## O3 Ra1 Rh1 Sr1 (C2/m, No. 12)
ML-DFT-r2SCAN results
vibrational free energy (50 K): 44.5 meV/atom